Machine-learning estimates, not calculations

At the ML-estimated HSE06 level, the nearest-neighbour pair of Si at a site normally held by Ga and the Be_Ga substitutional defect in zinc-blende GaP shows a binding energy (Fermi level at the conduction band's bottom) of 0.34 eV.
According to estimated HSE06, an interstitial K atom with the W-on-Cd substitution as its nearest neighbour in zinc-blende CdTe has a neutral binding energy of 0.17 eV.